Neural-network predictions for real and hypothetical materials (not simulated directly):

Rb2MnF6 (Fm-3m, cubic) | ML-r2SCAN+U and HSE06 | high-frequency relative permittivity: 2.1